TlFeTe2 (Fdd2) | ML-r2SCAN and r2SCAN+rVV10 | total (electronic + ionic) dielectric constant: 24.2
junction between AgNbO₃ and YLuO₃ on NaTaO₃(001) | an ML model of a dielectric-dependent hybrid + SOC (remark: this method failed a lab check) | valence-band offset (AgNbO₃ minus YLuO₃): 0.42 eV
amorphous Zr₀.₇Ti₀.₃O₁.₇₁N₀.₁₉ in contact with GaN | ML-r2SCAN with hybrid band edges (remark: a learned potential made the glass; this method failed a lab check) | conduction band offset (CBO, Zr₀.₇Ti₀.₃O₁.₇₁N₀.₁₉ relative to GaN): 0.77 eV
RaLaF₅ (C2/c, monoclinic), (010) surface, from the bulk band edges | ML-r²SCAN | IP: 8.21 eV
SrCa₂Cu₂Ag₅F₁₆ (P1, triclinic) | ML-r²SCAN | ΔHf: -2.34 eV atom⁻¹
Sm on an InAlAs₂(001) substrate | ML-r²SCAN | interfacial energy per unit area (γ_int): -3.10 J m-2
Li₄IBrCl₂ (Pmn2₁, orthorhombic) | ML-r2SCAN+rVV10 | CBM effective mass: 0.43 mₑ
amorphous LaSiScON (23.9 at.% La, 12.5 at.% Si, 2.7 at.% Sc, 52.3 at.% O and 8.5 at.% N) | ML-HSE06 (remark: a learned potential made the glass) | predicted Eg (with band tails): 4.40 eV
CaAgSeF (P4/nmm, tetragonal), (100) surface, from the bulk band edges | ML-r²SCAN | IP: 4.59 eV
Y₄Bi₂TeSe (P2/m, monoclinic) | ML-r2SCAN+rVV10 | K0: 67 GPa
Y₃Cu₄Si₂P₂Pd₅ (Immm, orthorhombic) | ML-r²SCAN | plasma energy: 3.57 eV
α-W(110) on top of cubic C(110), fit 2 | ML-r2SCAN+rVV10 with HSE06 band edges (remark: this method failed a lab check) | Schottky barrier height for electrons: 4.24 eV
Li₂GeS₃ (lithium metathiogermanate) (Imm2, orthorhombic), V_Li migration, path: the easiest | ML-r2SCAN on a learned potential's paths | E_mig: 0.45 eV
Fm-3m PbS(100) on P-4m2 Ga2AsP(001) [zincblende (100)] | ML-r2SCAN+rVV10 (remark: this method failed a lab check) | ideal work of separation (W_sep): 0.82 J m-2
BaS(100) with a Cu₂HgGeS₄(001) overlayer | ML-r2SCAN+rVV10 with HSE06 band edges | valence-band offset (Cu₂HgGeS₄ minus BaS): 0.64 eV
SiSeBr₂ (Pna2₁, orthorhombic) | ML-r2SCAN+rVV10 | hole effective mass mh*: 3.7 mₑ
Nb₃Si/amorphous HfSiO₄ interface | ML-r²SCAN (remark: a learned potential made the glass) | work of separation W_sep without relaxation: 1.56 J m-2
Sr2MnHfTe5 (Cmc21), at 300 K | ML-r²SCAN | monoisotopic lattice thermal conductivity: 0.71 W m-1 K-1
Lu₂ReBi₂ (Pnma, orthorhombic) | ML-r²SCAN | K0: 51.1 GPa
H2AuAlP2 (P-4m2) | ML-HSE06 | predicted energy gap: 1.23 eV
Zn₃(AlO₃)₂ (R3̄c, rhombohedral) | ML-r²SCAN | K0: 171 GPa
amorphous Mg-H (48 at.% H, balance Mg, 1.650 g/cc) | ML-r2SCAN+rVV10 (remark: a learned potential made the glass) | Young modulus: 42.9 GPa
In₂SnS₃ (P2₁/m, monoclinic) | ML-r2SCAN+rVV10 | hole effective mass mh*: 0.48 mₑ
Rh(111) on Ca-ended CaSnO3(010) (orthorhombic perovskite structure) | ML-r2SCAN+rVV10 (remark: this method failed a lab check) | separation work: 1.20 J m-2
amorphous Se-Ag-Sn-Sb (33 at.% Ag, 7 at.% Sn and 7 at.% Sb, balance Se) | ML-r2SCAN+rVV10 (remark: a learned potential made the glass) | density (d): 6.46 g/cm^3
Li₄ScOsO₆ (C2, monoclinic) | ML-r2SCAN and HSE06 | electronic contribution to the dielectric constant: 4.15
CsFeO₂ (P2₁, monoclinic), Fe_Cs defect | ML-r2SCAN with HSE06 band edges (remark: further charges may be stable) | acceptor ionization energy (0/-): 3.56 eV
amorphous Pr₀.₉Ga₀.₁O₁.₅ in contact with Ge | ML-r2SCAN with hybrid band edges (remark: a learned potential made the glass; this method failed a lab check; 4f levels left out) | conduction band offset (CBO, Pr₀.₉Ga₀.₁O₁.₅ relative to Ge): 2.53 eV
amorphous zinc gallium tin aluminum oxide (Ga/(Zn+Ga+Sn+Al) = 0.27, Sn/(Zn+Ga+Sn+Al) = 0.17, Al/(Zn+Ga+Sn+Al) = 0.09) | ML-r2SCAN+rVV10 (remark: a learned potential made the glass) | formation energy E_f: -1.89 eV atom⁻¹
amorphous S-Sb-As-Se (30 at.% Sb, 21 at.% As and 13 at.% Se, balance S) | ML-r2SCAN+rVV10 (remark: a learned potential made the glass) | density (d): 4.38 g/cm^3
amorphous Te-Si-Ag (26 at.% Si and 18 at.% Ag, balance Te) | ML-r2SCAN with HSE06's shift (remark: a learned potential made the glass; this method failed a lab check) | predicted Tauc gap energy ET: 0.69 eV
junction between AlGaP (25% Al) and AlAsP (93.75% P) on GaAs₀.₉₃₇₅Sb₀.₀₆₂₅(001) | ML-HSE06 + SOC (remark: this method failed a lab check) | valence-band offset (Al₀.₂₅Ga₀.₇₅P minus AlAs₀.₀₆₂₅P₀.₉₃₇₅): 0.43 eV